Machine-learning estimates, not calculations

surrogate r2SCAN+rVV10 run on R-3m PtCoO2(01-12) on P63/mmc MoTe2(0001) (remark: this method failed a lab check: work of separation) finished: interface separation energy = 0.75 J m-2
surrogate r2SCAN+rVV10 run on hexagonal technetium(10-11) with a cubic PrPt2(111) overlayer finished: interface separation energy = 3.89 J m-2
surrogate r2SCAN+rVV10 run on lead(001)/molybdenum mononitride (10−10) (δ-MoN structure) (remark: this method has passed no lab check, and failed one on pairs that react) finished: work of interfacial separation per unit area = 0.96 J m-2
surrogate r2SCAN+rVV10 run on Sr(001) on Mo-ended SrMoO3(001) (cubic perovskite structure) (remark: this method has passed no lab check, and failed one on pairs that react) finished: work of interfacial separation per unit area = 1.63 J m-2
surrogate r2SCAN+rVV10 run on P4/mbm Hf3Ge2(111) on Pm-3m BaMoO3(100) finished: interface separation energy = 2.85 J m-2
surrogate r2SCAN+rVV10 run on tetragonal FeNi(100) with a hexagonal YCu5(11-21) overlayer finished: interface separation energy = 3.67 J m-2
surrogate r2SCAN+rVV10 run on calcium(111)/lanthanum aluminate (10−10) (rhombohedral perovskite structure) (remark: this method failed a lab check: a work of adhesion's change between two substrates) finished: work of interfacial separation per unit area = 1.11 J m-2
surrogate r2SCAN+rVV10 run on P21/m HfS3(001) on Pnma CaZrO3(001) finished: interface separation energy = 0.39 J m-2
surrogate r2SCAN+rVV10 run on hafnium(0001)/lead(II) oxide (001) (litharge structure) (remark: this method failed a lab check: a work of adhesion's change between two substrates) finished: work of interfacial separation per unit area = 0.88 J m-2
surrogate r2SCAN+rVV10 run on aluminum(111)/Ta-terminated tantalum nitride (0001) (tungsten carbide structure) (remark: this method has passed no lab check, and failed one on pairs that react) finished: work of interfacial separation per unit area = 4.42 J m-2
surrogate r2SCAN+rVV10 run on Pm-3m ZrRu(110) on R-3c AlF3(0001) (remark: this method failed a lab check: work of separation) finished: interface separation energy = 1.79 J m-2
surrogate r2SCAN+rVV10 run on orthorhombic YCuS2(100) with a tetragonal strontium disulfide (001) overlayer finished: interface separation energy = 1.08 J m-2
surrogate r2SCAN+rVV10 run on P-6m2 WC(10-10) on P21/c Bi2O3(010) (remark: this method failed a lab check: work of separation) finished: interface separation energy = 0.92 J m-2
surrogate r2SCAN+rVV10 run on P63/mmc La(0001) on Pnma IrSi(010) finished: interface separation energy = 3.72 J m-2
surrogate r2SCAN+rVV10 run on rhombohedral indium fluoride (01-12) with a cubic copper(110) overlayer (remark: this method failed a lab check: work of separation) finished: interface separation energy = 0.99 J m-2
surrogate r2SCAN+rVV10 run on trigonal silica(10-10) with a trigonal ditantalum nitride (10-10) overlayer (remark: this method failed a lab check: work of separation) finished: interface separation energy = 3.76 J m-2
surrogate r2SCAN+rVV10 run on Pm-3m YPt3(100) on Pm-3m Ca3SnO(110) (remark: this method failed a lab check: work of separation) finished: interface separation energy = 2.35 J m-2
surrogate r2SCAN+rVV10 run on Im-3m Ta(110) on Pm-3m TiRe(110) finished: interface separation energy = 5.33 J m-2
surrogate r2SCAN+rVV10 run on Pm-3m YbIn(111) on P-3m1 Mg3Sb2(10-11) (remark: this method failed a lab check: work of separation) finished: interface separation energy = 1.09 J m-2
surrogate r2SCAN+rVV10 run on hexagonal copper scandium oxide (11-20) with a cubic copper(I) chloride (110) overlayer finished: interface separation energy = 0.94 J m-2
surrogate r2SCAN+rVV10 run on P6/mmm La10Si8O3(10-10) on P63/mmc Dy(10-10) finished: interface separation energy = 1.92 J m-2
surrogate r2SCAN+rVV10 run on tetragonal CdZnTe2(112) [zincblende (110)] with a cubic zinc telluride (110) overlayer finished: interface separation energy = 0.85 J m-2
surrogate r2SCAN+rVV10 run on cubic HfIr3(110) with a cubic YMg(110) overlayer finished: interface separation energy = 4.7 J m-2
surrogate r2SCAN+rVV10 run on bismuth(0001)/Ga-terminated Ti2GaC(0001) (211 MAX structure) (remark: this method has passed no lab check, and failed one on pairs that react) finished: work of interfacial separation per unit area = 0.77 J m-2